Estimated by a model fitted to DFT

alpha-tin(II) oxide, Cl substituting for O paired with K substituting for Sn
functional: ML-estimated hybrid DFT (HSE06)
association energy (energy released on pairing) for EF = Ev + Eg/2: 0.37 eV